A fitted model's guesses for known or invented materials.

We ran ML-DFT-r2SCAN on Er2Sr [Pnma] and found that its ε″ (interband, 3 eV) is 7.47.

When Sc2AgGe3Ir4Pd3 [P4mm] is calculated with ML-DFT-r2SCAN, the ε″ (interband, 3 eV) is 14.6.

When Pt4InSn [Amm2] is calculated with ML-DFT-r2SCAN, the ε″ (interband, 3 eV) is 11.1.

We ran ML-DFT-r2SCAN on TcAu6Ni [C2/m] and found that its ε″ (interband, 3 eV) is 12.7.

When V3TlZn2 [P4/mmm] is calculated with ML-DFT-r2SCAN, the ε″ (interband, 3 eV) is 21.5.

When Hf4ZrCa [P4/mmm] is calculated with ML-DFT-r2SCAN, the ε″ (interband, 3 eV) is 12.4.

When Sr2RuCuP2 [P-6m2] is calculated with ML-DFT-r2SCAN, the ε″ (interband, 3 eV) is 6.61.

When La2Ni3Bi3Pd2Au20 [R-3] is calculated with ML-DFT-r2SCAN, the ε″ (interband, 3 eV) is 12.0.